compound; symmetry; case; functional; result
intermetallic ThCu2Sn2; P4/nmm; -; ML-DFT (r2SCAN); bare plasma frequency ωpl 3.22 eV
SrCu2Ge (strontium copper germanide); Pmmn; (021) slab; ML-DFT (r2SCAN); work function 3.33 eV
(100)-oriented C14H12O6S3 surface; C2/c; -; ML-DFT (r2SCAN); ionization energy 4.82 eV
Ca1 Ge2 Se6 Ti1; R3; -; ML-hybrid DFT (HSE06); predicted band gap Eg 1.55 eV